# Properties predicted by machine learning (not calculations)

## amorphous Ta58Ti26Si16 oxide
ML-r²SCAN+rVV10 results
remark: a learned potential made the glass
mass per unit volume: 5.93 g cm⁻³

## melt-quenched amorphous SiO2-ZrO2-B2O3 (34.7 mol% ZrO2 and 2 mol% B2O3, balance SiO2)
ML-r²SCAN+rVV10 results
remark: a learned potential made the glass
mass per unit volume: 3.19 g cm⁻³

## melt-quenched amorphous As44Te39S17
ML-r²SCAN+rVV10 results
remark: a learned potential made the glass
mass per unit volume: 4.83 g cm⁻³

## melt-quenched amorphous Te63Ga21Ge16
ML-r²SCAN+rVV10 results
remark: a learned potential made the glass
mass per unit volume: 5.36 g cm⁻³

## melt-quenched amorphous ZnO-GeO2-Lu2O3-Al2O3 (15.5 mol% GeO2, 7.2 mol% Lu2O3 and 3.3 mol% Al2O3, balance ZnO)
ML-r²SCAN+rVV10 results
remark: a learned potential made the glass
mass per unit volume: 5.88 g cm⁻³

## melt-quenched amorphous SiO2-SrO-B2O3 (43.2 mol% SrO and 8.1 mol% B2O3, balance SiO2)
ML-r²SCAN+rVV10 results
remark: a learned potential made the glass
mass per unit volume: 3.36 g cm⁻³

## amorphous Zn78N22
ML-r2SCAN meta-GGA results
remark: a learned potential made the glass
mass per unit volume: 5.76 g cm⁻³

## melt-quenched amorphous Ge74P18Zr8
ML-r2SCAN meta-GGA results
remark: a learned potential made the glass
mass per unit volume: 5.10 g cm⁻³